Machine-learning estimates for known or invented materials (not calculations):

Formula & Symmetry & Method & Vibrational free energy (200 K) [meV/atom] \\
\hline
Al2S4Zn & I-42m & ML-r2SCAN meta-GGA & 35 \\
VAsO4 & Cmcm & ML-r2SCAN+U & 71 \\